Estimated by a model fitted to DFT

formula  system  method  remark  result
beta-Si3N4  B_Si-Li_Si complex  ML-HSE06  shallow levels aren't counted  transition level below conduction band (-1/-2) 4.06 eV
Si-I  F_Si substitutional defect adjacent to a single Sn atom replacing Si  surrogate HSE06  shallow levels aren't counted  charge transition level (0/-1) below the conduction band minimum 0.2 eV